ML-r2SCAN+rVV10 gives Ga2TeSe4 (I4/m, tetragonal) a splitting of the top two valence bands of 0.538 eV.